Estimates for ideal, clean interfaces

Q: What does surrogate r2SCAN+rVV10 give for Pbcn Mo2C(010) on P-31m CaSb2O6(11-20) (remark: this method failed a lab check: work of separation)?
A: The ideal work of separation is 3.98 J/m².

Q: What does surrogate r2SCAN+rVV10 give for TiO2(101) [I41/amd] on top of wolframite InNbO4(110)?
A: The ideal work of separation is 1.19 J/m².

Q: What does surrogate r2SCAN+rVV10 give for η′-Cu6Sn5(100) on top of cubic YP(100)?
A: The ideal work of separation is 1.06 J/m².

Q: What does surrogate r2SCAN+rVV10 give for P63/mmc RhTe(10-10) on F-43m YPtSb(110) (remark: this method failed a lab check: work of separation)?
A: The ideal work of separation is 1.18 J/m².

Q: What does surrogate r2SCAN+rVV10 give for orthorhombic SrNbO3(100) on top of tetragonal TiH2(101)?
A: The ideal work of separation is 1.59 J/m².

Q: What does surrogate r2SCAN+rVV10 give for tetragonal BaTe3(100) on top of tetragonal Ba4As2O(101)?
A: The ideal work of separation is 0.92 J/m².

Q: What does surrogate r2SCAN+rVV10 give for hexagonal La(0001) on top of monoclinic Nb2Se3(10-1)?
A: The ideal work of separation is 1.85 J/m².

Q: What does surrogate r2SCAN+rVV10 give for L12 Ni3Si(110) on top of orthorhombic Si2N2O(110) (remark: this method failed a lab check: work of separation)?
A: The ideal work of separation is 2.41 J/m².

Q: What does surrogate r2SCAN+rVV10 give for I4/mmm Pt2Si(112) on I41/amd Mg2NF(101) (remark: this method failed a lab check: work of separation)?
A: The ideal work of separation is 1.4 J/m².

Task: estimate the surrogate r2SCAN+rVV10 result for ferroelectric orthorhombic ZrO2(100) on top of cubic RuGe(110).
Answer: ideal work of separation 0.93 J/m²

Q: What does surrogate r2SCAN+rVV10 give for fluorite-type PtIn2(110) on top of cubic HoTl(110)?
A: The ideal work of separation is 2.07 J/m².

Task: estimate the surrogate r2SCAN+rVV10 result for TaN(11-20) [P-62m] on top of trigonal Sb2Te(0001).
Answer: ideal work of separation 0.43 J/m²

Q: What does surrogate r2SCAN+rVV10 give for MAX-phase Ti2GaN(0001) on top of hexagonal BeO(0001)A (remark: this method failed a lab check: work of separation)?
A: The ideal work of separation is 3.34 J/m².

Q: What does surrogate r2SCAN+rVV10 give for bcc Ta(111) on top of tetragonal InPS4(100) (remark: this method failed a lab check: work of separation)?
A: The ideal work of separation is 3.26 J/m².

Q: What does surrogate r2SCAN+rVV10 give for tetragonal ZrSiSe(001) on top of L12 VRh3(100)?
A: The ideal work of separation is 2.46 J/m².

Q: What does surrogate r2SCAN+rVV10 give for CuPd(110) on AlF3(10−10) (remark: this method failed a lab check: a work of adhesion's change between two substrates)?
A: The ideal work of separation is 0.27 J/m².